Values estimated by a neural network.

When a substitutional Cl impurity at the O site in BaGe(PO<sub>4</sub>)<sub>2</sub> (C2/m) (in the growth environment that most promotes this defect) is calculated with ML-r2SCAN with HSE06 band edges (remark: further charges may be stable), the charge-state 0 formation energy (E<sub>F</sub> at the VB maximum) is 2.99 eV.